# A fitted model's guesses for possibly hypothetical materials (not simulated directly)

Compound  Method  Remark  Threshold shift [V]
amorphous SiO2/HfO2 interface modified by an oxide layer of 75 at.% Nb and 25 at.% P on a cation basis  ML-r2SCAN  a learned potential made the glass; this method failed a lab check; the HfO2 is largely crystalline  -0.325